Machine-learning estimates, not calculations

kesterite Cu2ZnSnS4(001)/hexagonal GaN(11-20) interface; surrogate r2SCAN+rVV10; ideal work of separation 1.48 J m⁻²